Formula, Functional, Remark, n-SBH [eV]
"ZrNi2Ga/silicon(001) interface, with Ti segregated at the interface", ML-r2SCAN with HSE06 band edges, this method failed a lab check, 0.33
TaPt2/O-terminated diamond(001) interface, ML-r2SCAN with HSE06 band edges, this method failed a lab check, 3.19
platinum silicide/O-terminated diamond(111) interface, ML-r2SCAN with HSE06 band edges, this method failed a lab check, 3.03
YRh2/zinc oxide (000-1) interface, ML-r2SCAN with HSE06 band edges, this method failed a lab check, -0.08
Pd5In3/Ga2AsSb(110) interface, ML-r2SCAN with HSE06 band edges, this method failed a lab check, 0.16
Y5Sn3/zinc oxide (0001) interface, ML-r2SCAN with HSE06 band edges, this method failed a lab check, -0.50
TiRu/F-terminated diamond(111) interface, ML-r2SCAN with HSE06 band edges, this method failed a lab check, 0.92
TiIr/aluminum nitride (000-1) interface, ML-r2SCAN with HSE06 band edges, this method failed a lab check, 2.29
Hf2Pd/cadmium sulfide (10-10) interface, ML-r2SCAN with HSE06 band edges, this method failed a lab check, 0.02
lanthanum monosulfide/diamond(111) interface, ML-r2SCAN with HSE06 band edges, this method failed a lab check, 3.95
"ScGa/silicon(111) interface, with B segregated at the interface", ML-r2SCAN with HSE06 band edges, this method failed a lab check, 0.34
RhIn/gallium nitride (000-1) interface, ML-r2SCAN with HSE06 band edges, this method failed a lab check, 2.00
YCu2/4H-SiC(0001) interface, ML-r2SCAN with HSE06 band edges, this method failed a lab check, 1.31
YIn3/c-BN(110) interface, ML-r2SCAN with HSE06 band edges, this method failed a lab check, 2.30
V5Si3 on AlGaN2(10-10), ML-r2SCAN with HSE06 band edges, this method failed a lab check, 1.66
erbium dihydride/germanium(111) interface, ML-r2SCAN with HSE06 band edges, this method failed a lab check; 4f levels left out, 0.39
nickel arsenide/aluminum nitride (10-10) interface, ML-r2SCAN with HSE06 band edges, this method failed a lab check, 2.78
niobium-germanium/β-Ga2O3(010) interface, ML-r2SCAN with HSE06 band edges, this method failed a lab check, 0.36
Pd3Sn/indium phosphide (110) interface, ML-r2SCAN with HSE06 band edges, this method failed a lab check, 0.37
YSn3 on H-terminated diamond(111), ML-r2SCAN with HSE06 band edges, this method failed a lab check, 4.59
ZrGe on InGaAs2(001), ML-r2SCAN with HSE06 band edges, this method failed a lab check, -0.12
divanadium hydride/gallium nitride (0001) interface, ML-r2SCAN with HSE06 band edges, this method failed a lab check, 0.67
chromium monosilicide/β-Ga2O3(001) interface, ML-r2SCAN with HSE06 band edges, this method failed a lab check, 0.50
Hf2Si on diamond(111), ML-r2SCAN with HSE06 band edges, this method failed a lab check, 4.12
Ta2Co/silicon(110) interface, ML-r2SCAN with HSE06 band edges, this method failed a lab check, 0.50
YAu/germanium(001) interface, ML-r2SCAN with HSE06 band edges, this method failed a lab check, 0.22
VPd2/indium phosphide (001) interface, ML-r2SCAN with HSE06 band edges, this method failed a lab check, 0.40
zinc/aluminum nitride (10-10) interface, ML-r2SCAN with HSE06 band edges, this method failed a lab check, 2.62
BePd on c-BN(001), ML-r2SCAN with HSE06 band edges, this method failed a lab check, 3.05
PtSi on 4H-SiC(0001), ML-r2SCAN with HSE06 band edges, this method failed a lab check, 1.83
niobium monoboride/Cd2SeTe(110) interface, ML-r2SCAN with HSE06 band edges, this method failed a lab check, -0.23
vanadium aluminum carbide/zinc oxide (10-10) interface, ML-r2SCAN with HSE06 band edges, this method failed a lab check, -0.15